Surrogate-model predictions

fcc Co(110)/C15 LuIr2(110) by estimated r²SCAN+rVV10 -> work of separation 3.96 J/m²
B2 HoMg(100)/orthorhombic Sc2Se3(001) by estimated r²SCAN+rVV10 (remark: this method failed a lab check: work of separation) -> work of separation 1.95 J/m²
P42/n Zr3Ge(100) on Fm-3m BaO(100) by estimated r²SCAN+rVV10 (remark: this method failed a lab check: work of separation) -> work of separation 1.75 J/m²
P63/mcm Sc5Si3(10-10) on Fm-3m Co2FeAl(110) by estimated r²SCAN+rVV10 -> work of separation 3.82 J/m²
cubic ScB12(110)/rhombohedral CaCN2(01-12) by estimated r²SCAN+rVV10 (remark: this method failed a lab check: work of separation) -> work of separation 1.43 J/m²
cubic HfO2(110)/wurtzite-derived Zn2PN3(100) by estimated r²SCAN+rVV10 -> work of separation 1.67 J/m²
C49 ZrSi2(001)/cubic LaS(100) by estimated r²SCAN+rVV10 -> work of separation 1.43 J/m²
B2 TiTc(100)/hexagonal WN(10-10) by estimated r²SCAN+rVV10 -> work of separation 3.54 J/m²